Machine-learning estimates, not calculations

## monoclinic hafnium oxide [P21/c], carbon–lithium complex (C_O–Li_Hf)
ML-HSE06 results
binding energy (positive if they attract) (Fermi level at mid-gap): 4.47 eV

## monoclinic ZrO2 [P21/c], Y on Zr's site next to Zn on Zr's site
surrogate HSE06 results
remark: shallow levels aren't counted
transition level above valence band (-1/-3): 1.67 eV

## molybdenite (molybdenum disulfide) [P63/mmc], phosphorus–silicon complex (P_S–Si_Mo)
ML-estimated HSE06 results
remark: shallow levels aren't counted
transition level above valence band (0/-1): 0.2 eV

## HZO [Pc], indium–vacancy complex (In_Zr–V_Hf), atomically ordered alloy
ML-estimated HSE06 results
remark: shallow levels aren't counted
transition level above valence band (-1/-2): 1.86 eV

## quartz (silica) [P3221], calcium–vacancy complex (Ca_Si–V_Si)
ML-predicted HSE06 results
remark: shallow levels aren't counted
transition level above valence band (+2/+1): 0.4 eV

## 3C-silicon carbide, migration of the Zn_Si–V_Si pair, charge state -1
ML-estimated r2SCAN results
migration barrier: 4.06 eV

## α-gallium nitride, beryllium–chromium complex (Be_Ga–Cr_i)
ML-predicted HSE06 results
remark: shallow levels aren't counted
transition level above valence band (+1/0): 2.41 eV

## zinc-blende boron arsenide, interstitial iodine (I_i) diffusion, charge state +3
ML-estimated r2SCAN results
migration barrier: 2.5 eV

## Au (gold), Au-vacancy-assisted migration of Au-site Te
surrogate r2SCAN results
migration barrier: 0.73 eV

## α-quartz GeO2 [P3121], interstitial Co next to interstitial Cr
estimated HSE06 results
binding energy (positive if they attract) (Co_i(-1) + Cr_i(0) → Co_i–Cr_i(-1)): 1.12 eV

## anatase titanium dioxide, migration of the Zn_Ti–V_Ti pair, charge state -4
ML-estimated r2SCAN results
migration barrier: 2.25 eV

## c-boron nitride, beryllium–sodium complex (Be_B–Na_i)
ML-estimated HSE06 results
binding energy (positive if they attract) (Be_B(-1) + Na_i(+1) → Be_B–Na_i(0)): 1.15 eV

## magnesium oxide [Fm-3m], barium–hydrogen complex (Ba_Mg–H_i)
surrogate HSE06 results
remark: shallow levels aren't counted
transition level below conduction band (+2/+1): 6.42 eV

## cubic calcium fluoride, sulfur–yttrium complex (S_F–Y_Ca)
ML-estimated HSE06 results
remark: shallow levels aren't counted
transition level above valence band (+4/+2): 1.97 eV

## zircon-type hafnium silicate, migration of the As_O–V_O pair, charge state -1
estimated r2SCAN results
migration barrier: 4.01 eV

## diamond-cubic Ge [Fd-3m], interstitial Na next to interstitial O
ML-predicted HSE06 results
binding energy (positive if they attract) (Fermi level at the conduction band's bottom): 0.37 eV

## diamond cubic silicon [Fd-3m], fluorine–nickel complex (F_i–Ni_i)
ML-HSE06 results
binding energy (positive if they attract) (F_i(+1) + Ni_i(0) → F_i–Ni_i(+1)): 0.21 eV

## zinc telluride [F-43m], sodium–oxygen complex (Na_Zn–O_Te)
ML-predicted HSE06 results
binding energy (positive if they attract) (between neutral defects): 0.85 eV

## A-lanthanum oxide, manganese–phosphorus complex (Mn_La–P_La)
ML-HSE06 results
binding energy (positive if they attract) (Mn_La(-1) + P_La(+2) → Mn_La–P_La(+1)): 0.65 eV

## β-Si3N4 [P63/m], B on Si's site next to Fe on Si's site
ML-HSE06 results
remark: shallow levels aren't counted
transition level above valence band (-1/-2): 1.88 eV

## α-SnO [P4/nmm], interstitial Cl next to interstitial F
surrogate HSE06 results
binding energy (positive if they attract) (between neutral defects): 1.18 eV

## cubic scandium oxide, tellurium–nitrogen complex (Te_O–N_i)
surrogate HSE06 results
remark: shallow levels aren't counted
transition level below conduction band (+1/-1): 2.83 eV

## CuAu-type GaInAs2, phosphorus–hydrogen complex (P_Ga–H_i), atomically ordered alloy
ML-HSE06 results
binding energy (positive if they attract) (P_Ga(0) + H_i(+1) → P_Ga–H_i(+1)): 0.97 eV

## bixbyite yttrium oxide, interstitial nitrogen (N_i) diffusion, charge state -1
ML-HSE06 results
migration barrier: 1.68 eV

## wurtzite aluminum nitride, manganese–sodium complex (Mn_Al–Na_Al)
ML-predicted HSE06 results
remark: shallow levels aren't counted
transition level above valence band (-1/-2): 2.4 eV

## cubic diamond (carbon), hydrogen–sodium complex (H_i–Na_i)
surrogate HSE06 results
binding energy (positive if they attract) (between neutral defects): 3.52 eV

## Al2O3 [R-3c], Fe migration by the interstitial mechanism, corundum, charge +1
estimated r2SCAN results
migration barrier: 2.71 eV

## wurtzite ZnO [P63mc], Fe on Zn's site next to interstitial Zn
estimated HSE06 results
binding energy (positive if they attract) (Fe_Zn(0) + Zn_i(+2) → Fe_Zn–Zn_i(+2)): 0.76 eV

## rhombohedral lanthanum aluminate, gallium–antimony complex (Ga_O–Sb_Al)
ML-predicted HSE06 results
remark: shallow levels aren't counted
transition level above valence band (+1/0): 3.91 eV

## beta-gallium oxide, selenium–tellurium complex (Se_O–Te_O)
ML-estimated HSE06 results
binding energy (positive if they attract) (Se_O(0) + Te_O(+2) → Se_O–Te_O(+2)): 0.72 eV

## zinc-blende GaAs [F-43m], Sn on Ga's site next to interstitial N
surrogate HSE06 results
binding energy (positive if they attract) (between neutral defects): 1.19 eV

## cubic gallium antimonide, fluorine–vacancy complex (F_Sb–V_Sb)
surrogate HSE06 results
binding energy (positive if they attract) (Fermi level at the valence band's top): 0.27 eV